Surrogate-model predictions

C49 zirconium disilicide (021) deposited on orthorhombic dicalcium stannide (100) by surrogate r2SCAN+rVV10 (remark: this method failed a lab check: work of separation) -> work of separation 1.19 J/m²